A fitted model's guesses for possibly hypothetical materials

Within ML-r2SCAN+rVV10 with HSE06 band edges, Al(001) on LaScO3(100) (orthorhombic perovskite structure) is found to have a Schottky barrier height for electrons of 1.67 eV.
the interface between Li(110) and LaInO₃(100) was studied in ML-r2SCAN+rVV10 with HSE06 band edges, where its Schottky barrier height for electrons equals 0.61 eV.